Estimates, from a fitted model

# ML-estimated volume per atom [Å³]; ML-estimated thermal expansion coefficient α [×10⁻⁶ K⁻¹]; ML-estimated hardness [gigapascals]; ML-estimated shear modulus [GPa]; ML-estimated melting point T_m [K]
P5Pd12: 14.41 13.2 4.0 30.2 1263
BaNaBN2: 16.45 17.0 3.5 23.2 1250
K4Mn2I2O7F6: 16.22 27.3 1.9 16.4 849
CaH12N2Cl6O4: 13.00 31.1 0.53 7.5 458
lithium silver phosphide (Li3Ag6P7): 18.36 17.4 3.0 25.4 981
SnCI3Br3: 37.1 31.3 0.71 4.70 373
barium calcium magnesium fluoride (Ba0.75Ca0.25MgF4): 13.81 18.1 2.6 33.0 1201
BaPtF6: 14.43 20.6 2.1 19.1 912